Estimated by a model fitted to DFT

{"formula": "4H-SiC", "sg": "P63mc", "case": "Ga_Si-Ta_Si complex", "xc": "surrogate HSE06", "binding energy in the neutral charge state [eV]": 2.69}
{"formula": "MgO", "sg": "Fm-3m", "case": "interstitial chlorine diffusion, rock-salt, charge -1", "xc": "ML-predicted r2SCAN", "migration barrier [eV]": 1.47}
{"formula": "zinc-blende ZnSe", "sg": "F-43m", "case": "single Sr atom replacing Zn in the first coordination shell of Te occupying one Se site", "xc": "surrogate HSE06", "remark": "shallow levels aren't counted", "energy of the +2/0 transition above the valence band top [eV]": 0.14}
{"formula": "α-quartz SiO2", "case": "F interstitial beside an O vacancy", "xc": "ML-estimated HSE06", "energy gain upon v_O(+2) + F_i(-1) → v_O–F_i(+1) [eV]": 4.79}
{"formula": "alpha-Al2O3", "sg": "R-3c", "case": "Ge substituting for Al and interstitial Co on neighbouring sites", "xc": "ML-HSE06", "remark": "shallow levels aren't counted", "energy of the +4/+3 transition above the valence band top [eV]": 0.43}
{"formula": "zinc-blende GaAs", "case": "single N interstitial and Cl on the As sublattice on neighbouring sites", "xc": "ML-HSE06", "binding energy (positive if they attract) (Cl_As(0) + N_i(-1) → Cl_As–N_i(-1)) [eV]": 1}
{"formula": "diamond-cubic Ge", "sg": "Fd-3m", "case": "selenium at a germanium site next to tellurium in place of one germanium atom", "xc": "surrogate HSE06", "neutral complex dissociation energy [eV]": 0.42}
{"formula": "HfO2", "sg": "Pca21", "case": "Be on Hf's site next to F on O's site", "xc": "ML-estimated HSE06", "binding energy of the neutral pair [eV]": 5.13}
{"formula": "hafnon (HfSiO4)", "case": "first-neighbour pair formed by P occupying one O site and substitutional Al on the Hf site", "xc": "ML-HSE06", "binding energy (attraction positive) for Al_Hf(-1) + P_O(0) → Al_Hf–P_O(-1) [eV]": 0.78}
{"formula": "w-AlN", "case": "In_Al-Sc_Al complex", "xc": "ML-estimated HSE06", "energy released by the reaction In_Al(0) + Sc_Al(0) → In_Al–Sc_Al(0) [eV]": -0.04}
{"formula": "silicon", "case": "H substituting for Si beside Ge in place of one Si atom", "xc": "estimated HSE06", "neutral binding energy [eV]": 0.2}
{"formula": "HfZrO4", "sg": "Pc", "case": "In_Zr-O_Zr pair, an ordered alloy", "xc": "ML-HSE06", "defect-pair binding energy for In_Zr(-1) + O_Zr(+2) → In_Zr–O_Zr(+1) [eV]": 0.66}
{"formula": "beta-Ga2O3", "case": "substitutional Hf on the Ga site in the first coordination shell of the Mo-on-Ga substitution", "xc": "estimated HSE06", "remark": "shallow levels aren't counted", "+3/+2 level relative to the VBM [eV]": 1.69}
{"formula": "wurtzite GaN", "sg": "P63mc", "case": "interstitial Ga directly beside one Cr atom in an interstitial position", "xc": "ML-HSE06", "remark": "shallow levels aren't counted", "charge transition level (+2/+1) below the conduction band minimum [eV]": 1.15}